Estimated by a model fitted to DFT

tetragonal VNi3(101) covered by tetragonal V5Si3(110); ML-r2SCAN+rVV10; work of separation: 5.1 J/m²
P63/mmc ZrNi3(0001) on Pm-3m PdCu3(110); ML-r2SCAN+rVV10; work of separation: 3.6 J/m²
hexagonal Ba4Ta2O9(10-10) covered by orthorhombic CoGe2(110); ML-r2SCAN+rVV10 (remark: this method failed a lab check: work of separation); work of separation: 0.9 J/m²
orthorhombic CaZrO3(001) covered by tetragonal CuGaS2(101); ML-r2SCAN+rVV10; work of separation: 0.9 J/m²
CoAl(110) on CaWO4(001) (scheelite structure); ML-r2SCAN+rVV10 (remark: this method failed a lab check: a work of adhesion's change between two substrates); work of separation: 0.6 J/m²
cubic BeTe(111)B covered by W(110) (Im-3m); ML-r2SCAN+rVV10 (remark: this method failed a lab check: work of separation); work of separation: 1.9 J/m²
hexagonal MoTe2(0001) covered by hexagonal ThIr5(0001); ML-r2SCAN+rVV10 (remark: this method failed a lab check: work of separation); work of separation: 1.9 J/m²
tetragonal NdOCl(001) covered by cubic BP(100); ML-r2SCAN+rVV10; work of separation: 0.3 J/m²
cubic KI(100) covered by tetragonal CuInSe2(110); ML-r2SCAN+rVV10; work of separation: 0.3 J/m²
cubic CdTe(110) covered by monoclinic Ga2Se3(010); ML-r2SCAN+rVV10; work of separation: 0.4 J/m²
hexagonal BeO(10-10) covered by TaN(10-10) (P-62m); ML-r2SCAN+rVV10 (remark: this method failed a lab check: work of separation); work of separation: 1.5 J/m²
P63/mmc RhTe(10-10) on P-4m2 Ga2AsP(001) [zincblende (100)]; ML-r2SCAN+rVV10 (remark: this method failed a lab check: work of separation); work of separation: 0.5 J/m²
interface between Ni(001) and HfSi(111); ML-r2SCAN+rVV10 (remark: this method has passed no lab check, and failed one on pairs that react); work of separation: 4.5 J/m²
cubic ZnGa2O4(110) covered by cubic MgRh2O4(110); ML-r2SCAN+rVV10; work of separation: 3 J/m²
Pmmn Cu3Al(100) on Pmc21 ScAlN2(110) [wurtzite (10-10)]; ML-r2SCAN+rVV10 (remark: this method failed a lab check: work of separation); work of separation: 2 J/m²
tetragonal Ti5Te4(100) covered by rhombohedral Pt3Te4(0001); ML-r2SCAN+rVV10; work of separation: 0.3 J/m²
tetragonal Th2N2Te(101) covered by cubic Pt(110); ML-r2SCAN+rVV10 (remark: this method failed a lab check: work of separation); work of separation: 2.2 J/m²
orthorhombic Bi2TeO6(010) covered by cubic Mo(110); ML-r2SCAN+rVV10 (remark: this method failed a lab check: work of separation); work of separation: 3.5 J/m²
interface between Re(0001) and Al-terminated V2AlC(0001); ML-r2SCAN+rVV10 (remark: this method has passed no lab check, and failed one on pairs that react); work of separation: 4.3 J/m²
tetragonal HfSiO4(101) covered by hexagonal Hf(0001); ML-r2SCAN+rVV10 (remark: this method failed a lab check: work of separation); work of separation: 1.9 J/m²
cubic SrF2(110) covered by TaN(10-10) (P-6m2); ML-r2SCAN+rVV10 (remark: this method failed a lab check: work of separation); work of separation: 0.5 J/m²
hexagonal YGa2(0001) covered by cubic NiSi2(111); ML-r2SCAN+rVV10; work of separation: 2.8 J/m²
orthorhombic V2B3(111) covered by orthorhombic LaRh(010); ML-r2SCAN+rVV10; work of separation: 2.5 J/m²
P213 PdGa(110) on Pm-3n Mo3Ga(100); ML-r2SCAN+rVV10; work of separation: 3.7 J/m²